Machine-learning estimates, not calculations

fcc Al(100)/orthorhombic BaH2(001) stack
functional: ML-r2SCAN+rVV10
remark: this method failed a lab check: work of separation
work of separation: 0.56 J/m^2

tetragonal NbP(001)/hexagonal Nb2AlC(10-10) stack
functional: ML-r2SCAN+rVV10
work of separation: 2.97 J/m^2